Compound, Functional, Remark, Ev(first layer) - Ev(second layer) [eV]
"SrSn0.5Ti0.5O3/SrTiO3 heterostructure, pseudomorphic on Ba0.5Pb0.5TiO3(001)", an ML model of a dielectric-dependent hybrid + spin-orbit coupling, this method failed a lab check, -0.63
"K0.5Ag0.5NbO3/Sr0.5Pb0.5TiO3 heterostructure, pseudomorphic on NdScO3(001)", an ML model of a dielectric-dependent hybrid + spin-orbit coupling, this method failed a lab check, -0.57
"β-(Al0.375Ga0.625)2O3/β-(Al0.75Ga0.25)2O3 heterostructure, pseudomorphic on β-In0.25Ga1.75O3(−201)", an ML model of a dielectric-dependent hybrid + spin-orbit coupling, this method failed a lab check, 0.25
"NaTa0.25Nb0.75O3/Ba0.5Pb0.5TiO3 heterostructure, pseudomorphic on SrGeO3(001)", an ML model of a dielectric-dependent hybrid + spin-orbit coupling, this method failed a lab check, -1.34
β-Al0.25In0.25Ga1.5O3/β-Al0.5Ga1.5O3 on β-Al0.25In0.25Ga1.5O3(001), an ML model of a dielectric-dependent hybrid + spin-orbit coupling, this method failed a lab check, -0.04
"β-Al1.25In0.25Ga0.5O3/β-(Al0.625Ga0.375)2O3 heterostructure, pseudomorphic on β-AlGaO3(−201)", an ML model of a dielectric-dependent hybrid + spin-orbit coupling, this method failed a lab check, 0.27
Ca0.5Pb0.5SnO3/Ba0.5Sr0.5ZrO3 on Ba0.5Pb0.5HfO3(001), an ML model of a dielectric-dependent hybrid + spin-orbit coupling, this method failed a lab check, 0.97
"Ba0.5Pb0.5SnO3/PbSnO3 heterostructure, pseudomorphic on YInO3(001)", an ML model of a dielectric-dependent hybrid + spin-orbit coupling, this method failed a lab check, -0.46
KTaO3/Ca0.5Pb0.5Sn0.75Ge0.25O3 on KSbO3(001), an ML model of a dielectric-dependent hybrid + spin-orbit coupling, this method failed a lab check, -0.91
"BiScO3/PbHfO3 heterostructure, pseudomorphic on LaScO3(001)", an ML model of a dielectric-dependent hybrid + spin-orbit coupling, this method failed a lab check, -0.09
"La0.5Bi0.5LuO3/KNbO3 heterostructure, pseudomorphic on PrScO3(001)", an ML model of a dielectric-dependent hybrid + spin-orbit coupling, this method failed a lab check, 0.88
"β-(In0.125Ga0.875)2O3/β-Al1.25In0.5Ga0.25O3 heterostructure, pseudomorphic on β-Al0.25In0.25Ga1.5O3(001)", an ML model of a dielectric-dependent hybrid + spin-orbit coupling, this method failed a lab check, 0.16
SrSn0.5Ti0.5O3/La0.5Bi0.5ScO3 on PbZr0.25Ti0.75O3(001), an ML model of a dielectric-dependent hybrid + spin-orbit coupling, this method failed a lab check, -1.16
"K0.5Ag0.5NbO3/KTaO3 heterostructure, pseudomorphic on Y0.5Bi0.5GaO3(001)", an ML model of a dielectric-dependent hybrid + spin-orbit coupling, this method failed a lab check, 0.74
"NaTa0.25Nb0.75O3/SrTiO3 heterostructure, pseudomorphic on KTa0.5Nb0.5O3(001)", an ML model of a dielectric-dependent hybrid + spin-orbit coupling, this method failed a lab check, -0.21
β-Al0.75In0.5Ga0.75O3/β-Al1.25In0.25Ga0.5O3 on β-AlGaO3(010), an ML model of a dielectric-dependent hybrid + spin-orbit coupling, this method failed a lab check, 0.25
LaLuO3/BaSnO3 on KTaO3(001), an ML model of a dielectric-dependent hybrid + spin-orbit coupling, this method failed a lab check, 1.14
"KNbO3/Y0.5Bi0.5ScO3 heterostructure, pseudomorphic on SrHf0.25Ti0.75O3(001)", an ML model of a dielectric-dependent hybrid + spin-orbit coupling, this method failed a lab check, -0.88
"BaSnO3/Ba0.5Sr0.5ZrO3 heterostructure, pseudomorphic on SrHf0.75Ti0.25O3(001)", an ML model of a dielectric-dependent hybrid + spin-orbit coupling, this method failed a lab check, -0.18
Ba0.5Pb0.5TiO3/KTa0.25Nb0.75O3 on BaHf0.25Ti0.75O3(001), an ML model of a dielectric-dependent hybrid + spin-orbit coupling, this method failed a lab check, 0.66
"La0.5Bi0.5Al0.5Sc0.5O3/LaScO3 heterostructure, pseudomorphic on K0.5Ag0.5NbO3(001)", an ML model of a dielectric-dependent hybrid + spin-orbit coupling, this method failed a lab check, 0.57
"PbHf0.25Sn0.75O3/Ba0.5Pb0.5TiO3 heterostructure, pseudomorphic on BaSnO3(001)", an ML model of a dielectric-dependent hybrid + spin-orbit coupling, this method failed a lab check, -0.13
β-Al0.5In0.25Ga1.25O3/β-Al1.5Ga0.5O3 on β-Ga2O3(001), an ML model of a dielectric-dependent hybrid + spin-orbit coupling, this method failed a lab check, 0.34
"PbZr0.75Ti0.25O3/SrSnO3 heterostructure, pseudomorphic on CaHfO3(001)", an ML model of a dielectric-dependent hybrid + spin-orbit coupling, this method failed a lab check, 1.63
"BaZr0.75Ti0.25O3/PbSn0.5Ti0.5O3 heterostructure, pseudomorphic on SrTiO3(001)", an ML model of a dielectric-dependent hybrid + spin-orbit coupling, this method failed a lab check, -1.04
Sr0.5Pb0.5Ti0.25Ge0.75O3/BiAlO3 on SrTiO3(001), an ML model of a dielectric-dependent hybrid + spin-orbit coupling, this method failed a lab check, 0.24
"Ba0.5Pb0.5SnO3/BaSnO3 heterostructure, pseudomorphic on SrTiO3(001)", an ML model of a dielectric-dependent hybrid + spin-orbit coupling, this method failed a lab check, 0.80
"β-Al1.25In0.25Ga0.5O3/β-(Al0.625Ga0.375)2O3 heterostructure, pseudomorphic on β-Al1.25In0.5Ga0.25O3(001)", an ML model of a dielectric-dependent hybrid + spin-orbit coupling, this method failed a lab check, -0.02
LaGaO3/Ba0.5Sr0.5TiO3 on SrTiO3(001), an ML model of a dielectric-dependent hybrid + spin-orbit coupling, this method failed a lab check, -0.38
"β-Ga2O3/β-(Al0.75In0.25)2O3 heterostructure, pseudomorphic on β-AlGaO3(010)", an ML model of a dielectric-dependent hybrid + spin-orbit coupling, this method failed a lab check, 0.21
"LaAl0.25In0.75O3/KNbO3 heterostructure, pseudomorphic on SrHfO3(001)", an ML model of a dielectric-dependent hybrid + spin-orbit coupling, this method failed a lab check, -0.17
KTa0.5Nb0.5O3/La0.5Bi0.5In0.5Y0.5O3 on Ba0.5Pb0.5ZrO3(001), an ML model of a dielectric-dependent hybrid + spin-orbit coupling, this method failed a lab check, -0.31